At the ML-DFT-r2SCAN level, TiRuIr6 (Fm-3m) shows a mean sound speed of 3.85 km/s.
According to ML-DFT-r2SCAN, YTa$_2$Al$_6$ (P6/mmm) has a mean sound speed of 4.14 km/s.
At the ML-r2SCAN+U level, MgZn2Ge3O8 (C2/m) shows a mean sound speed of 3.58 km/s.
According to ML-DFT-r2SCAN, KLuO$_2$ (Fd$\bar{3}$m) has a mean sound speed of 3.43 km/s.
According to ML-DFT-r2SCAN, Fe$_3$Rh$_2$AgGaAl$_2$ (Cmm2) has a mean sound speed of 3.07 km/s.
At the ML-r2SCAN+rVV10 level, Pu3I3BrCl2 (P63/mmc) shows a mean sound speed of 1.49 km/s.
According to ML-DFT-r2SCAN, LaYPd$_2$Ge$_4$ (P4mm) has a mean sound speed of 2.48 km/s.
At the ML-DFT-r2SCAN level, Zr$_2$NbSe$_4$ (C2/m) shows a mean sound speed of 3.02 km/s.
At the ML-DFT-r2SCAN level, Mn$_9$H$_2$Ir$_6$Pt$_6$ (R3) shows a mean sound speed of 2.78 km/s.
According to ML-DFT-r2SCAN, Zn$_2$InN (P1) has a mean sound speed of 2.43 km/s.
According to ML-DFT-r2SCAN, K$_4$Ti$_5$Si$_3$GeP$_3$ (P312) has a mean sound speed of 3.48 km/s.
At the ML-DFT-r2SCAN level, La$_2$PdSn$_3$ (Cm) shows a mean sound speed of 2.05 km/s.
According to ML-DFT-r2SCAN, Mg5RhAg (P4/mmm) has a mean sound speed of 2.85 km/s.
At the ML-DFT-r2SCAN level, MgZr$_2$Sc$_3$B$_3$Pt$_3$ (P1) shows a mean sound speed of 3.12 km/s.
According to ML-DFT-r2SCAN, MnFe2Pd (P4mm) has a mean sound speed of 2.93 km/s.
At the ML-DFT-r2SCAN level, Ga$_2$In$_9$Sn (P4/mmm) shows a mean sound speed of 1.090 km/s.
According to ML-DFT-r2SCAN, Al$_9$In$_6$Te$_5$Ir$_3$Pt$_2$ (P6$_3$/mmc) has a mean sound speed of 2.42 km/s.
According to ML-DFT-r2SCAN, BaMgAlSn$_2$ (I$\bar{4}$m2) has a mean sound speed of 2.05 km/s.
At the ML-DFT-r2SCAN level, Y$_3$Hf$_3$Ni$_4$Ir$_8$ (Pm$\bar{3}$m) shows a mean sound speed of 2.63 km/s.
At the ML-DFT-r2SCAN level, WHg$_7$As$_{16}$ (P1) shows a mean sound speed of 1.41 km/s.
According to ML-r2SCAN+rVV10, Sr$_2$Cu$_3$O$_2$(NO$_3$)$_2$(SeO$_3$)$_2$ (Cmc2$_1$) has a mean sound speed of 2.67 km/s.
At the ML-DFT-r2SCAN level, Si4C4O (P-3m1) shows a mean sound speed of 7.23 km/s.
According to ML-DFT-r2SCAN, Li$_4$In$_2$Te$_2$S$_6$O$_5$ (Pnnm) has a mean sound speed of 2.66 km/s.
According to ML-r2SCAN+rVV10, Y$_6$RhSb$_2$ (P$\bar{6}$2m) has a mean sound speed of 2.72 km/s.
According to ML-r2SCAN+U, AcCrO$_3$ (Pnma) has a mean sound speed of 3.69 km/s.
According to ML-DFT-r2SCAN, NaHS2O7 (P21/c) has a mean sound speed of 2.41 km/s.
According to ML-DFT-r2SCAN, LaAsRuF (P4/nmm) has a mean sound speed of 3.07 km/s.
According to ML-DFT-r2SCAN, CuBa(AsO$_4$)(OH) (Pnma) has a mean sound speed of 2.92 km/s.
At the ML-DFT-r2SCAN level, MgWNi$_{14}$ (P4/mmm) shows a mean sound speed of 3.53 km/s.
At the ML-DFT-r2SCAN level, LaYMn3SnIr4 (P-4m2) shows a mean sound speed of 2.31 km/s.
At the ML-DFT-r2SCAN level, Y$_7$Al$_2$Te$_2$ (P$\bar{3}$1m) shows a mean sound speed of 2.82 km/s.
At the ML-DFT-r2SCAN level, CaMg$_3$Al$_2$ (C2/m) shows a mean sound speed of 3.93 km/s.